# Values estimated by a neural network for materials that may not exist (not calculations)

| compound | symmetry | functional | static dielectric constant |
|---|---|---|---|
| Ag₂CdSiS₄ | I4̄2m | ML-r2SCAN | 8.9 |
| Na₃Gd₇NbIn₇O₂₅ | Pm | ML-HSE06 | 21.1 |
| Pb₄I₃Br₃ClF | Pnma | ML-r2SCAN and r2SCAN+rVV10 | 32.3 |
| GaAgP2PtS7 | P63 | ML-r2SCAN | 9.3 |
| GeB₄Se₄ | I4̄ | ML-r2SCAN and r2SCAN+rVV10 | 9.4 |
| Y11Ga20VO48 | C2 | ML-r2SCAN and HSE06 | 13.3 |
| ScZr2O4N | Cmcm | ML-r2SCAN | 17.3 |
| ScCuSeS | P3m1 | ML-r2SCAN | 18.3 |
| Li3(CN2)(N3) | Pm-3m | ML-r2SCAN | 7.7 |
| YVBi₁₁Te₄W₅O₄₇ | P1 | ML-r2SCAN+U, with HSE06's ε∞ | 36.8 |
| CaSn₄H₄S₃O₃ | P2₁3 | ML-r2SCAN | 19.3 |
| K₂Co₂NiPd₄O₁₀ | P1̄ | ML-r2SCAN+U and HSE06 | 8.4 |